Estimated by a model fitted to DFT

We ran ML-predicted r²SCAN+rVV10 on the I4/mmm MoSi2 (110)/Pnma InSbS3 (001) interface (remark: this method failed a lab check: work of separation) and found that its ideal work of separation (W_sep) is 0.9 J m⁻².
When molybdenum disilicide-type MoSi2 (101) covered by Na (110) is calculated with ML-predicted r²SCAN+rVV10 (remark: this method has passed no lab check, and failed one on pairs that react), the separation work is 1.5 J m⁻².